Estimates, from a fitted model

# ML-estimated static dielectric constant; ML-estimated formation enthalpy per atom [eV/atom]; ML-estimated melting point [kelvins]; ML-estimated band gap [electronvolts]
Pt0.06Si0.94: 17.2 -0.07 1240 0.64
InMgO3: 10.4 -2.30 2068 3.90
CoAl2S4 (I-4): 9.0 -1.13 1572 2.54
Ba4O15Sm4TiZn3: 21.4 -3.12 1800 4.01
KSc0.02Gd0.98Se2: 11.9 -1.98 1683 3.01
Mg2O7Si2Sr: 7.7 -3.29 1806 6.98
Fe3O6Te: 15.6 -1.50 1424 2.31
Ca3CoNb2O9: 25.7 -2.98 1953 2.47